- C14H17N3S (#2), (11-1) face: ML-r²SCAN+rVV10 ionization energy 5.13 eV
- Cd4AsHSe2S4 (#6), (001) face: ML-r2SCAN meta-GGA ionization energy 5.78 eV
- Zn2AsN3 (#36), (010) face: ML-r²SCAN+rVV10 ionization energy 5.83 eV
- Li3Ga6N7 (lithium gallium nitride) (#166), (0001) face: ML-r2SCAN meta-GGA ionization energy 3.66 eV
- CaPoO3 (#148), (0001) face: ML-r2SCAN meta-GGA ionization energy 4.12 eV
- silver tetraiodomercurate(II) (Ag2HgI4) (#46), (110) face: ML-r²SCAN+rVV10 ionization energy 6.09 eV
- BaGeF4 (#129), (001) face: ML-r2SCAN meta-GGA ionization energy 6.54 eV
- K2Ga2Te3 (potassium gallium telluride) (#62), (100) face: ML-r²SCAN+rVV10 ionization energy 3.67 eV
- LaHS (#187), (11-22) face: ML-r2SCAN meta-GGA ionization energy 4.86 eV
- Rb6V3Nb3O12(BO3)4 (#3), (001) face: ML-r2SCAN meta-GGA ionization energy 5.26 eV
- Cu2SiTe3 (#9), (021) face: ML-r2SCAN meta-GGA ionization energy 4.80 eV
- Li2PbZrF8 (I-4), (100) surface: ML-r2SCAN meta-GGA ionization energy 8.16 eV
- KBeGeAs2 (#2), (100) face: ML-r²SCAN+rVV10 ionization energy 2.44 eV
- SrMgGe (strontium magnesium germanide) (#194), (10-10) face: ML-r2SCAN meta-GGA ionization energy 2.69 eV
- C6N4 (P42/mnm), (10-2) surface: ML-r2SCAN meta-GGA ionization energy 8.77 eV
- scandium pyrosilicate (Sc2Si2O7) (#12), (110) face: ML-r²SCAN+rVV10 ionization energy 7.57 eV